Surrogate-model predictions for materials that may not exist (not simulated directly):

When tetragonal ZnSiAs2 (110) with a fluorite-type PtIn2 (111) overlayer, coincidence cell 2 is calculated with ML-r²SCAN+rVV10 with HSE06 band edges (remark: this method failed a lab check), the electron injection barrier is 1.20 eV. When paired Mg-on-Pt and Pt-on-Mg antisites in Mg1 Na2 O6 Pt2 in #12 (charge: 0) is calculated with ML-r²SCAN, the swap energy ΔE_swap for two nearby atoms is 1.17 eV. When the (110) surface of Pb3PdSe4 in P4/mmm (from the bulk band edges) is calculated with ML-r²SCAN+rVV10, the ionization potential is 4.46 eV. We ran ML-r²SCAN on Cu1 O32 Sn3 Zr12 in #217 and found that its effective mass of a hole (m*h) is 8.1 mₑ. We ran ML-r²SCAN+rVV10 on Ir1 Si1 Te3(0001) in #148 and found that its ionization potential is 5.07 eV. We ran ML-r²SCAN on aluminum dissolved at low concentration in scandium in #229 and found that its solution energy relative to the elemental solute is -0.95 eV. When crystalline BaAlC2 on top of HfO2 is calculated with ML-r²SCAN (remark: a learned potential made the glass), the unrelaxed work of separation is 2.34 J/m2. We ran ML-r²SCAN, quasi-harmonic to first order on Hf5O3P2 in R-3m and found that its r2SCAN-calculated average linear thermal expansivity at room temperature is 7.5 ×10⁻⁶ K⁻¹. We ran ML-r²SCAN on the CaAu5/6H-SiC (0001) metal-semiconductor junction and found that its energy per unit interface area is 1.21 J/m2. When the (01-13) surface of BaZnAsPt in P-3m1 is calculated with ML-r²SCAN, the E_vac − EF is 3.22 eV. We ran ML-r²SCAN on O8 Si1 Zr3 in #71 and found that its clamped-ion permittivity ε∞ computed with the r2SCAN functional is 4.72. When LuMoO4Cl in P-1 is calculated with ML-r²SCAN, the heat of formation is -2.73 eV/atom. We ran an ML model of the study of adsorption in HSE06 (starting from r²SCAN's structures) on the (113) surface of ZrSnNi2 in P4/mmm and found that its adsorption energy E_ads of OH calculated with the HSE06 hybrid functional is -1.50 eV. We ran ML-r²SCAN+D3 on a-As13Sb7Si59Se21 (remark: a learned potential made the glass) and found that its predicted electronic gap not counting tail states is 1.55 eV. We ran ML-r²SCANh on Ba3B2S6 in C2/c and found that its heat of formation is -1.69 eV/atom. When a-SiO2/a-HfO2 (oxide layer: 50% Ag + 50% Lu, 10.9×10¹⁴ cations/cm²) is calculated with ML-r²SCAN (remark: a learned potential made the glass; this method failed a lab check; the HfO2 is largely crystalline), the ΔVt is -0.804 V.